Neural-network predictions for real and hypothetical materials.

According to ML-r²SCAN, Ba5S4 [Pmmn, No. 59] has a cohesive energy of 4.58 eV/atom.
According to ML-r2SCAN+rVV10, Ti4MoPb2O12 [P-6c2] has a cohesive energy of 6.15 eV/atom.